Rough figures, taken from calculations and perturbed at random

[approximate DFT-HSE06] β-Ga2O3 (C2/m), carbon substitutional on oxygen paired with a carbon substitutional on oxygen (C(O)–C(O)): charge-state transition level (2+/+) referenced to the VBM = 2.86 eV